A fitted model's guesses for possibly hypothetical materials

We ran ML-r2SCAN on the (110) surface of strontium pyroniobate (Sr$_{2}$Nb$_{2}$O$_{7}$) (Cmc2$_{1}$, #36) (from the bulk band edges) and found that its valence band maximum below the vacuum level is 6.16 eV.
We ran ML-HSE06 on Sr$_{2}$HfO$_{4}$(010) (Pbam, #55) (from the bulk band edges) and found that its valence band maximum below the vacuum level is 4.95 eV.
We ran ML-r2SCAN on the (0001) surface of SrZn2As2 (P-3m1) (from the bulk band edges) and found that its valence band maximum below the vacuum level is 4.62 eV.
We ran ML-r2SCAN on LaBi$_{3}$O$_{6}$(100) (Cm, #8) (from the bulk band edges) and found that its valence band maximum below the vacuum level is 4.87 eV.